# Output of a DFT surrogate for possibly hypothetical materials

Compound & Space group & Theory & Result \\
\hline
Zr$_2$TiNi$_2$ & Immm, orthorhombic & ML-r²SCAN & wavelength (dip in reflectance) 428 nm \\
Ba3Pd2Ga9 & Immm & ML-r²SCAN & interband ε2 (2 eV) 21.0 \\